Surrogate-model predictions

Compound & Theory & Remark & Interfacial work of separation [J m-2] \\
\hline
B2 YAg(110) on a cubic LaTe(100) substrate & surrogate r²SCAN+rVV10 & - & 1.2 \\
Na(110) on zircon-type YVO$_4$(100) & surrogate r²SCAN+rVV10 & this method failed a lab check: a work of adhesion's change between two substrates & 0.75 \\
fcc Pd(100) on a cubic PbSe(110) substrate & surrogate r²SCAN+rVV10 & this method failed a lab check: work of separation & 1.92 \\
orthorhombic YAlO$_3$(100) on an orthorhombic Ca$_2$Si(011) substrate & surrogate r²SCAN+rVV10 & - & 1.38 \\
rhombohedral Sb(0001) on a hexagonal ZnS(0001)A substrate & surrogate r²SCAN+rVV10 & this method failed a lab check: work of separation & 0.46 \\
P63/mmc Zn(0001) on P-3m1 Zr5Te6(10-11) & surrogate r²SCAN+rVV10 & - & 0.65 \\
D03 Fe$_3$Al(100) on an orthorhombic CaZrO$_3$(010) substrate & surrogate r²SCAN+rVV10 & this method failed a lab check: work of separation & 1.83 \\
fcc Pb(111) on an orthorhombic SrRuO$_3$(010) substrate & surrogate r²SCAN+rVV10 & - & 1.55 \\
Cmcm ZrGe2(001) on Fd-3m SrPd2(110) & surrogate r²SCAN+rVV10 & - & 2.52 \\
A-type Nd$_2$O$_3$(0001) on a tetragonal Tb$_2$O$_2$Te(101) substrate & surrogate r²SCAN+rVV10 & - & 1.18 \\
pyrochlore Bi$_2$Ru$_2$O$_7$(111) on a cubic Ir(111) substrate & surrogate r²SCAN+rVV10 & - & 2.44 \\
orthorhombic Ag$_2$SO$_4$(001) on a rhombohedral CaCO$_3$(0001) substrate & surrogate r²SCAN+rVV10 & - & 0.94 \\
cubic TiC(100) on a tetragonal TiSb$_2$(101) substrate & surrogate r²SCAN+rVV10 & - & 1.56 \\
fcc Pt(100) on an orthorhombic Zr$_3$AlN(010) substrate & surrogate r²SCAN+rVV10 & - & 6.22 \\
orthorhombic TiSi(001) on a tetragonal FePt(001) substrate & surrogate r²SCAN+rVV10 & - & 4.2 \\
orthorhombic ScGe$_2$(001) on a cubic TaN(100) substrate & surrogate r²SCAN+rVV10 & - & 2.09 \\
tetragonal Mo$_5$Si$_3$(110) on a hexagonal LiPd(0001) substrate & surrogate r²SCAN+rVV10 & - & 3.67 \\
bcc V(111) on a fcc Th(100) substrate & surrogate r²SCAN+rVV10 & - & 3.2 \\
cubic LaMg(100) on an orthorhombic Sr$_3$Sn$_2$O$_7$(100) substrate & surrogate r²SCAN+rVV10 & this method failed a lab check: work of separation & 1.68 \\
Pa-3 PtAs2(100) on R-3m KLaS2(10-14) & surrogate r²SCAN+rVV10 & - & 0.65 \\
R-3m PdCoO2(0001) on Fm-3m Rb2O(100) & surrogate r²SCAN+rVV10 & this method failed a lab check: work of separation & 1.54 \\
tetragonal Sn(100) on a wurtzite-derived Mg$_2$PN$_3$(100) substrate & surrogate r²SCAN+rVV10 & this method failed a lab check: work of separation & 0.75 \\
half-Heusler ThNiSn(110) on a tetragonal BaS$_3$(001) substrate & surrogate r²SCAN+rVV10 & - & 2.43 \\
Pm-3m PrMg(110) on P4/mmm FePd(001) & surrogate r²SCAN+rVV10 & - & 2.85 \\
hexagonal HfB$_2$(0001) on a monoclinic Y$_2$MoO$_6$(110) substrate & surrogate r²SCAN+rVV10 & this method failed a lab check: work of separation & 2.9 \\
tetragonal AlInAs$_2$(001) [zincblende (100)] on a spinel ZnCr$_2$O$_4$(100) substrate & surrogate r²SCAN+rVV10 & - & 1.7 \\
tetragonal Ta$_4$N$_5$(001) on a cubic KCl(100) substrate & surrogate r²SCAN+rVV10 & this method failed a lab check: work of separation & 0.56 \\
orthorhombic NbB(111) on a hexagonal Zr$_3$Al$_3$C$_5$(0001) substrate & surrogate r²SCAN+rVV10 & - & 3.31 \\
hexagonal Ta$_3$AlC$_2$(0001) on a tetragonal ZrAl$_3$(101) substrate & surrogate r²SCAN+rVV10 & - & 4.16 \\
cubic ZrN(100) on an A15 Cr$_3$Si(100) substrate & surrogate r²SCAN+rVV10 & - & 3.85 \\
hexagonal Nb$_5$N$_6$(0001) on a fcc Pt(111) substrate & surrogate r²SCAN+rVV10 & - & 3.65 \\
Cmc21 Mg2PN3(100) on R-3m CdCN2(01-12) & surrogate r²SCAN+rVV10 & - & 1.24 \\